{"formula": "orthorhombic YAcN₂", "sg": "Amm2", "case": "(100) face", "xc": "ML-RPBE", "adsorption energy of CH3 by RPBE [eV]": 0.61}
{"formula": "trigonal PuK₂N₂", "sg": "P3̄m1", "xc": "ML-HSE06", "estimated band gap [eV]": 0.97}
{"formula": "monoclinic MoO₂(101̄)/CaMg₂Sb₂(0001) interface, coincidence cell 2", "xc": "ML-r2SCAN+rVV10 with HSE06 band edges", "remark": "this method failed a lab check", "electron barrier [eV]": 1.37}
{"formula": "La-Zr-Hf-O glass (cation ratio La:Zr:Hf = 57:27:16)", "xc": "ML-r2SCAN+rVV10", "remark": "a learned potential made the glass", "density [g/cm³]": 6.52}
{"formula": "hexagonal C(0001) on top of Co₂MnAl(110)", "xc": "ML-r2SCAN+rVV10", "remark": "this method failed a lab check", "work of separation [J/m²]": 0.59}
{"formula": "LiLaBi3", "sg": "Pbcm", "case": "(100) surface", "xc": "ML-r2SCAN+rVV10", "surface energy [J/m2]": 0.67}
{"formula": "Ta₂₂.₈Te₈O₆₁.₆N₇.₆ glass", "xc": "ML-r2SCAN", "remark": "a learned potential made the glass", "static dielectric constant": 20.9}
{"formula": "orthorhombic PbAg₂InI₅", "sg": "Cmc2₁", "xc": "ML-r2SCAN+rVV10", "energy of formation [eV/atom]": -0.45}
{"formula": "a-HfSiO₄ with a crystalline Hf₃MoN₄ overlayer", "xc": "ML-r2SCAN", "remark": "a learned potential made the glass; this method failed a lab check", "effective work function [eV]": 4.91}
{"formula": "germanium-tellurium-selenium glass (36 at.% Ge, 38 at.% Te and 26 at.% Se)", "xc": "ML-r2SCAN+rVV10", "remark": "a learned potential made the glass", "density [g/cm³]": 4.98}
{"formula": "BAs(110)/In₆WO₁₂(123̄1̄) interface, coincidence cell 2", "xc": "ML-r2SCAN+rVV10 with HSE06 band edges", "valence offset (film less substrate) [eV]": 3.24}
{"formula": "Ag(111)/NbN(001)", "xc": "ML-r2SCAN+rVV10", "remark": "this method failed a lab check", "work of separation [J/m²]": 1.58}
{"formula": "monoclinic NbBaO₃Cl", "sg": "P2₁", "xc": "ML-r2SCAN", "hole mass [m_e]": 3.6}
{"formula": "a-HfO₂ with a crystalline CdC overlayer, with 4.5 O/nm² at the interface", "xc": "ML-r2SCAN", "remark": "a learned potential made the glass", "unrelaxed work of separation [J/m²]": 2.95}
{"formula": "V(110)/CeO₂(110)", "xc": "ML-r2SCAN+rVV10 with HSE06 band edges", "electron barrier [eV]": 0.50}
{"formula": "amorphous Hf52Si34Al14 oxide", "xc": "ML-r2SCAN with HSE06's shift", "remark": "a learned potential made the glass; this method failed a lab check", "estimated Tauc gap [eV]": 5.88}